{"formula": "O₂₀Ta₇Zn₃", "sg": "Cmmm", "case": "neutral Va_O, O-rich", "xc": "ML-r2SCAN meta-GGA", "formation energy [eV]": 4.81}
{"formula": "Ca₃MgSb₅", "sg": "P6₃/mcm", "case": "neutral Va_Sb, Sb-rich", "xc": "ML-r2SCAN+rVV10", "formation energy [eV]": 0.30}
{"formula": "CuGe₂Nd", "sg": "Cmcm", "case": "neutral Va_Ge, Ge-rich", "xc": "ML-r2SCAN meta-GGA", "formation energy [eV]": 0.88}
{"formula": "Cd₃GdLi₃P₆Sb₂", "sg": "C2", "case": "neutral Va_Sb, Sb-rich", "xc": "ML-r2SCAN meta-GGA", "formation energy [eV]": 1.85}
{"formula": "Ni5Ge3O11", "sg": "P-1", "case": "neutral O vacancy, O-rich", "xc": "ML-r2SCAN meta-GGA", "formation energy [eV]": 3.52}
{"formula": "NaScTi2N2", "sg": "P63/mmc", "case": "neutral N vacancy, N-rich", "xc": "ML-r2SCAN meta-GGA", "formation energy [eV]": 4.60}
{"formula": "Ba₂CaGeSe₄", "sg": "P2/m", "case": "neutral Va_Se, Se-rich", "xc": "ML-r2SCAN+rVV10", "formation energy [eV]": 3.87}
{"formula": "CH3NdO7S", "sg": "P41", "case": "neutral C vacancy, C-rich", "xc": "ML-r2SCAN meta-GGA", "formation energy [eV]": 3.12}
{"formula": "Al₅CuSe₈", "sg": "P4̄2m", "case": "neutral Va_Se, Se-rich", "xc": "ML-r2SCAN+rVV10", "formation energy [eV]": 2.89}
{"formula": "Rh₃Ti₂", "sg": "I4/mmm", "case": "neutral Va_Ti, Ti-rich", "xc": "ML-r2SCAN meta-GGA", "formation energy [eV]": 2.96}
{"formula": "In₂LaPd₃", "sg": "P6/mmm", "case": "neutral Va_Pd, Pd-rich", "xc": "ML-r2SCAN meta-GGA", "formation energy [eV]": 1.42}
{"formula": "Ag₃I₆Rb₉Sb₂", "sg": "R3̄m", "case": "neutral Va_I, I-rich", "xc": "ML-r2SCAN+rVV10", "formation energy [eV]": 3.78}